These calculated values have been blurred a little, so none is exact

Task: estimate the approximate HSE result for the vacancy–B complex (Va_N–B_Si) in beta-Si₃N₄ (P6₃/m).
Answer: pairing energy (B_Si¹⁻ + Va_N¹⁺ -> (B_Si–Va_N)⁰, positive means attraction) 3.35 eV

Task: estimate the approximate HSE result for the H–H complex (Hᵢ–Hᵢ) in ZrSiO₄ (I4₁/amd).
Answer: charge-state transition level (2+/0) under the CBM 2.18 eV